ML-r2SCAN gives LaHfAl4 (F-43m) a unscreened plasma energy of free electrons of 2.84 eV.